compound & functional & remark & predicted Tauc gap energy ET [eV] \\
\hline
Al0.51La0.35Ta0.14O1.64 glass & ML-r2SCAN with HSE06's shift & a learned potential made the glass; this method failed a lab check & 5.45 \\
Nb30S18Se52 glass & ML-r2SCAN with HSE06's shift & a learned potential made the glass; this method failed a lab check & 1.72 \\
W0.76Ti0.12P0.12O2.82 glass & ML-r2SCAN with HSE06's shift & a learned potential made the glass; this method failed a lab check & 3.99 \\
La0.68Y0.2Ge0.12O1.56 glass & ML-r2SCAN with HSE06's shift & a learned potential made the glass; this method failed a lab check & 5.01 \\